Calculated results with some random noise added

α-Al2O3, H interstitial adjacent to Ga on the Al sublattice by approximate HSE06 → binding energy with pair and constituents neutral 0.66 eV
monoclinic ZrO2, F atom at an interstitial site beside substitutional C on the O sublattice by approximate HSE06 (remark: C_O–F_i can rearrange into a lower defect; F_i can rearrange into a lower defect) → defect-pair binding energy for C_O(-2) + F_i(-1) → C_O–F_i(-3) -0.28 eV
Hf0.5Zr0.5O2 in hafnia's polar orthorhombic form, with Hf and Zr in alternate (001) planes, nearest-neighbor pair of W on the Hf site and a F_O substitution by approximate HSE06 (remark: some electrons of F_O–W_Hf(-5) may be the host's own; F_O–W_Hf(-5) may not be converged; some electrons of W_Hf(-6) may be the host's own; W_Hf(-6) may not be converged; the host may rearrange around W_Hf(-6)) → binding energy (positive if they attract) (Fermi level at the conduction band's bottom) 1.36 eV
4H-SiC, N on the C sublattice adjacent to a single P atom replacing Si by approximate HSE06 → binding energy in the neutral charge state 0.87 eV
quartz-type GeO2, nearest-neighbor pair of a H_i interstitial and a nitrogen atom occupying an oxygen site by approximate HSE06 → binding energy (positive if they attract) (N_O(0) + H_i(+1) → N_O–H_i(+1)) 0.85 eV
quartz (SiO2) (P3221), P substituting for Si beside Mg replacing a Si atom by approximate HSE06 (remark: the host may rearrange around Mg_Si–P_Si(-3); Mg_Si–P_Si(-3) may not be converged) → complex binding energy with E_F at the conduction band's bottom -0.34 eV
wurtzite GaN, substitutional Mg on the Ga sublattice next to Si replacing a Ga atom by approximate HSE06 → binding energy (positive if they attract) (Fermi level at mid-gap) 0.88 eV
beta-Ga2O3 (C2/m), V_Ga defect next to one N atom in place of a host O atom by approximate HSE06 (remark: N_O–v_Ga(-4) may not be converged; N_O–v_Ga can rearrange into a lower defect; v_Ga can rearrange into a lower defect) → energy gain upon N_O(-1) + v_Ga(-3) → N_O–v_Ga(-4) -1.3 eV
InGaZnO4 (P2/m), Li on Zn's site next to Sn on Ga's site, an ordered alloy by approximate HSE06 → equilibrium binding energy at mid-gap 0.26 eV
HfO2 (Pca21), substitutional Ti on the Hf site adjacent to a vacant Hf site by approximate HSE06 (remark: Ti_Hf–v_Hf(-6) may not be converged; Ti_Hf–v_Hf can rearrange into a lower defect; v_Hf(-4) may not be converged; v_Hf can rearrange into a lower defect) → pair binding energy (Ti_Hf(-2) + v_Hf(-4) → Ti_Hf–v_Hf(-6)) -0.68 eV
c-Si, complex of the B_Si substitutional defect and substitutional Se on the Si site at nearest-neighbour separation by approximate HSE06 → pair binding energy for a Fermi level at the valence band's top 0.84 eV
wurtzite ZnO, In_Zn-H_i complex by approximate HSE06 → complex binding energy with E_F at the conduction band's bottom -0.36 eV